AlNbO₁₀Ru₂Sr₂ (space group #5) / ML-HSE06 / estimated energy gap 1.75 eV
Nb₃Au₂/SiGe(110) Schottky junction / ML-r2SCAN / interfacial energy γ 0.47 J m-2
Ba₂P₂Zn (space group #36), (130) slab / ML-r2SCAN / IP 2.88 eV
O₇Sc₂Sr₂ (space group #74), neutral oxygen vacancy, O-rich limit / ML-r2SCAN / E_f 0.24 eV
Ga₁₄Hf₇La₂Zr (space group #38) / ML-r2SCAN / plasma energy ħω_p 2.86 eV
Au₃₁RbRe₈Se₈Te₈ (space group #1) / ML-HSE06+D3 / estimated energy gap 0.74 eV
glassy phosphorus-selenium-sulfur (11 at.% P, 70 at.% Se and 19 at.% S) / ML-r2SCAN (remark: a learned potential made the glass) / zero-frequency dielectric constant 7.8
Pb₂ZrTiO₆(100) [perovskite (110)] deposited on Ba₃GeO(010), lattice match 2 / ML-r2SCAN+rVV10 (remark: this method failed a lab check) / separation work 1.46 J m-2
β-Ga₁.₇₅In₀.₂₅O₃/β-Ga₁.₂₅Al₀.₇₅O₃ heterostructure, (2̄01) orientation, at the in-plane lattice constant of β-AlIn₀.₂₅Ga₀.₇₅O₃ / an ML model of a dielectric-dependent hybrid with spin–orbit coupling (remark: this method failed a lab check) / valence band lineup (β-In₀.₂₅Ga₁.₇₅O₃ measured from β-Al₀.₇₅Ga₁.₂₅O₃) 0.27 eV
AuMo₃N (space group #221) / ML-r2SCAN / plasma energy ħω_p 5.31 eV
GeIn₃LiRbTe₆ (space group #160) / ML-r2SCAN / estimated energy gap 0.00 eV
CaS (space group #62), sulfur vacancy / ML-r2SCAN+rVV10 with HSE06 band edges (remark: further charges may be stable) / acceptor ionization energy (0/−1) 3.56 eV